Within ML-HSE06, a missing Sb atom in NaSb5O8 [P-1] (remark: further charges may be stable) is found to have a charge-state transition level (0/−) referenced to the VBM of 1.11 eV.